Surrogate-model predictions

formula; symmetry; system; method; result
monoclinic HfO2; P21/c; Ti–Li defect pair (TiHf–LiHf); ML-HSE06; pair binding energy for Fermi level in the middle of the gap (energy cost of separating the pair) 0.41 eV
GaSb-I; -; Br–B defect pair (BrSb–BGa); estimated HSE06; pair binding energy for (B_Ga–Br_Sb) (q = 0) formed from B_Ga (q = 0) + Br_Sb (q = 0) (energy cost of separating the pair) 0.17 eV
rhombohedral LaAlO3; R-3c; Ca on La's site next to Hf on La's site; estimated HSE06; pair binding energy for (Ca_La–Hf_La) (q = +2) formed from Ca_La (q = +1) + Hf_La (q = +1) (energy cost of separating the pair) 0.15 eV
wurtzite ZnO; P63mc; Sr–Na defect pair (SrZn–NaZn); ML-estimated HSE06; pair binding energy for neutral defects (energy cost of separating the pair) 0.16 eV
c-BN; -; vacancy–Ga defect pair (VN–GaB); estimated HSE06; pair binding energy for Fermi level at the conduction band minimum (energy cost of separating the pair) 4.05 eV
ordered Hf0.5Zr0.5O2; Pc; N–Li defect pair (NO–LiHf), ordered alloy; ML-predicted HSE06; pair binding energy for (Li_Hf–N_O) (q = +2) formed from Li_Hf (q = -1) + N_O (q = +3) (energy cost of separating the pair) 3.93 eV
2H-WS2; P63/mmc; W–H defect pair (W_i–H_i); ML-HSE06; pair binding energy for (H_i–W_i) (q = +1) formed from H_i (q = 0) + W_i (q = +1) (energy cost of separating the pair) 2.06 eV
CaF2; Fm-3m; vacancy–Al defect pair (VCa–AlCa); ML-predicted HSE06; pair binding energy for (Al_Ca–V_Ca) (q = +1) formed from Al_Ca (q = +1) + V_Ca (q = 0) (energy cost of separating the pair) 0.57 eV
zinc-blende Si0.5Ge0.5; -; Co–Ni defect pair (Co_i–Ni_Si), ordered alloy; estimated HSE06; pair binding energy for neutral defects (energy cost of separating the pair) 1.32 eV
zinc-blende GaAs; F-43m; Si on Ga's site next to interstitial Be; ML-estimated HSE06; pair binding energy for Fermi level in the middle of the gap (energy cost of separating the pair) -0.33 eV
tetragonal SrTiO3; I4/mcm; Y–Mg defect pair (YSr–MgSr); surrogate HSE06; pair binding energy for (Mg_Sr–Y_Sr) (q = +1) formed from Mg_Sr (q = 0) + Y_Sr (q = +1) (energy cost of separating the pair) -0.12 eV
diamond cubic Si; Fd-3m; Ni–H defect pair (Ni_i–H_i); ML-predicted HSE06; pair binding energy for neutral defects (energy cost of separating the pair) 0.45 eV
A-La2O3; -; P–C defect pair (PO–CO); surrogate HSE06; pair binding energy for neutral defects (energy cost of separating the pair) 2.36 eV
cubic diamond (C); -; Li–C defect pair (Li_i–C_i); surrogate HSE06; pair binding energy for neutral defects (energy cost of separating the pair) 4.58 eV
zinc-blende AlAs; -; O–Mg defect pair (O_i–Mg_Al); ML-HSE06; pair binding energy for Fermi level at the valence band maximum (energy cost of separating the pair) 0.21 eV
beta-Ga2O3; C2/m; Ni–Mo defect pair (NiGa–MoGa); ML-estimated HSE06; pair binding energy for (Mo_Ga–Ni_Ga) (q = +1) formed from Mo_Ga (q = +2) + Ni_Ga (q = -1) (energy cost of separating the pair) 0.82 eV
4H-SiC; P63mc; In–Au defect pair (InSi–AuSi); ML-predicted HSE06; pair binding energy for Fermi level at the conduction band minimum (energy cost of separating the pair) -0.95 eV
zinc-blende InP; F-43m; Ba–B defect pair (BaIn–BIn); ML-HSE06; pair binding energy for (B_In–Ba_In) (q = 0) formed from B_In (q = 0) + Ba_In (q = 0) (energy cost of separating the pair) 0.64 eV
MgO; Fm-3m; vacancy of Mg next to a vacancy of Mg; ML-predicted HSE06; pair binding energy for (V_Mg–V_Mg) (q = +1) formed from V_Mg (q = 0) + V_Mg (q = +1) (energy cost of separating the pair) 1.45 eV
bixbyite In2O3; Ia-3; Re on In's site next to S on O's site; estimated HSE06; pair binding energy for (Re_In–S_O) (q = +1) formed from Re_In (q = +1) + S_O (q = 0) (energy cost of separating the pair) 0.33 eV
ZrSiO4; I41/amd; Mo–Ag defect pair (MoZr–AgZr); surrogate HSE06; pair binding energy for (Ag_Zr–Mo_Zr) (q = +1) formed from Ag_Zr (q = -1) + Mo_Zr (q = +2) (energy cost of separating the pair) 0.7 eV
InGaZnO4; P2/m; Nb on In's site next to Nb on In's site, an ordered alloy; ML-predicted HSE06; pair binding energy for Fermi level in the middle of the gap (energy cost of separating the pair) -0.81 eV
wurtzite AlN; P63mc; Br on N's site next to Hf on Al's site; ML-HSE06; pair binding energy for (Br_N–Hf_Al) (q = +1) formed from Br_N (q = 0) + Hf_Al (q = +1) (energy cost of separating the pair) 0.73 eV
monoclinic ZrO2; -; Ni–Y defect pair (Ni_i–Y_Zr); estimated HSE06; pair binding energy for neutral defects (energy cost of separating the pair) 3.16 eV
alpha-Al2O3; -; Ge–Cl defect pair (GeAl–ClO); ML-HSE06; pair binding energy for (Cl_O–Ge_Al) (q = -1) formed from Cl_O (q = +1) + Ge_Al (q = -2) (energy cost of separating the pair) 1.74 eV
alpha-quartz SiO2; P3221; Hf on Si's site next to Nb on Si's site; ML-HSE06; pair binding energy for (Hf_Si–Nb_Si) (q = -1) formed from Hf_Si (q = 0) + Nb_Si (q = -1) (energy cost of separating the pair) 0.64 eV
anatase (TiO2); -; Cr–Nb defect pair (Cr_i–Nb_Ti); ML-estimated HSE06; pair binding energy for Fermi level at the host's own trapped hole's level (energy cost of separating the pair) -0.5 eV
c-BAs; -; N–La defect pair (NAs–LaB); ML-estimated HSE06; pair binding energy for neutral defects (energy cost of separating the pair) 1.43 eV
diamond-cubic Ge; Fd-3m; Cr–O defect pair (Cr_i–O_Ge); surrogate HSE06; pair binding energy for (O_Ge–Cr_i) (q = +1) formed from O_Ge (q = 0) + Cr_i (q = +1) (energy cost of separating the pair) 1.6 eV
wurtzite GaN; P63mc; Nb on Ga's site next to Sc on Ga's site; estimated HSE06; pair binding energy for (Nb_Ga–Sc_Ga) (q = 0) formed from Nb_Ga (q = 0) + Sc_Ga (q = 0) (energy cost of separating the pair) 0.22 eV
zinc-blende GaP; F-43m; Sn on Ga's site next to Zr on Ga's site; ML-estimated HSE06; pair binding energy for Fermi level at the valence band maximum (energy cost of separating the pair) -0.28 eV
HfSiO4; I41/amd; C on O's site next to Mg on Si's site; estimated HSE06; pair binding energy for neutral defects (energy cost of separating the pair) 5.47 eV